KSbSeS [P-1], Br on S's site, in the growth that favours it most by ML-r²SCAN+rVV10 with HSE06 band edges (remark: further charges may be stable) -> ΔHf (EF = E_VBM + Eg/2) 0.81 eV
CuBr2InSe4 [I-42m], Co on Br's site, in the growth that favours it most by ML-r²SCAN with HSE06 band edges (remark: further charges may be stable) -> ΔHf (EF = E_VBM + Eg/2) 1.73 eV
Al4GaP5 [Imm2, #44], Pr_Ga, in the growth regime where the defect forms most readily by ML-r²SCAN with HSE06 band edges (remark: further charges may be stable) -> ΔHf (EF = E_VBM + Eg/2) 2.51 eV
CMgN2 [R-3m, #166], Ti_Mg, in the growth regime where the defect forms most readily by ML-r²SCAN with HSE06 band edges (remark: further charges may be stable) -> ΔHf (EF = E_VBM + Eg/2) 2.40 eV
Cu4Na2S3 [C2/m, #12], F_S, in the growth regime where the defect forms most readily by ML-r²SCAN with HSE06 band edges (remark: further charges may be stable) -> ΔHf (EF = E_VBM + Eg/2) 1.84 eV
As4Cd2SiSn [I-4, #82], Li_Cd, in the growth regime where the defect forms most readily by ML-r²SCAN with HSE06 band edges (remark: further charges may be stable) -> ΔHf (EF = E_VBM + Eg/2) 0.37 eV
O4TiZn2 [Imma, #74], H_i by an ML model of the study of a defect (r²SCAN, against HSE06's band edges) (remark: further charges may be stable) -> defect formation energy (DFE) with EF at the center of the band gap, under defect-favoring growth conditions 0.18 eV
KNaPtO2 [P21/m], Tm on K's site, in the growth that favours it most by ML-r²SCAN with HSE06 band edges (remark: further charges may be stable) -> ΔHf (EF = E_VBM + Eg/2) 3.99 eV
O8SeZr3 [P1, #1], Se_i, in the growth regime where the defect forms most readily by ML-r²SCAN with HSE06 band edges (remark: further charges may be stable) -> ΔHf (EF = E_VBM + Eg/2) 3.60 eV
CHf2N4 [P-3m1, #164], vanadium incorporated on the Hf sublattice by an ML model of the study of a defect (r²SCAN, against HSE06's band edges) (remark: further charges may be stable) -> defect formation energy (DFE) with EF at the center of the band gap, under defect-favoring growth conditions 1.37 eV
Cd7ZnTe8 [F-43m], I on Te's site by an ML model of the study of a defect (r²SCAN+rVV10, against HSE06's band edges, with one trapped carrier's self-interaction removed) (remark: further charges may be stable) -> defect formation energy (DFE) with EF at the center of the band gap, under defect-favoring growth conditions 0.12 eV
Hg3S3TeZn [R3m, #160], Al_i by an ML model of the study of a defect (r²SCAN+rVV10, against HSE06's band edges) (remark: further charges may be stable) -> defect formation energy (DFE) with EF at the center of the band gap, under defect-favoring growth conditions 1.20 eV